Estimates from a network trained on simulations for possibly hypothetical materials.

We ran ML-DFT-HSE06 on triclinic Fr4 O8 P2 Pd1 (P-1, #2) and found that its estimated band gap is 4.01 eV. When monoclinic Cs12 F15 H2 Sb1 (C2/m, #12) is calculated with ML-GW (G0W0 from r²SCAN), the estimated band gap is 6.26 eV. We ran ML-DFT-HSE06 on monoclinic As2 O2 Pt1 (C2/m, #12) and found that its estimated band gap is 0.12 eV. When trigonal Ba2(WO4)2·H2O (P31, #144) is calculated with ML-DFT-HSE06, the estimated band gap is 5.38 eV. We ran ML-DFT-HSE06 on hexagonal magnesium rhodium antimonide Mg4Rh7Sb6 (P6222, #180) and found that its estimated band gap is 0.00 eV. We ran ML-DFT-HSE06 on orthorhombic Gd3 O6 S2 (Amm2, #38) and found that its estimated band gap is 1.94 eV. When BiIn2S4 (P21) is calculated with ML-DFT-HSE06, the estimated band gap is 2.25 eV. We ran ML-DFT-HSE06 on U4MoSe4 (I4/m) and found that its estimated band gap is 0.00 eV. When hexagonal radium cerium selenide RaCeSe3 (P63/mmc, #194) is calculated with ML-DFT-HSE06, the estimated band gap is 1.22 eV. When cubic rhodium barium tantalum oxide RhBa2TaO6 (Fm-3m, #225) is calculated with ML-DFT-HSE06, the estimated band gap is 3.17 eV. When tetragonal Ga2 Mg1 S2 Se2 (I-42m, #121) is calculated with ML-DFT-HSE06, the estimated band gap is 2.82 eV. We ran ML-DFT-HSE06 on triclinic As4 Co3 Mg3 O16 (P-1, #2) and found that its estimated band gap is 3.98 eV.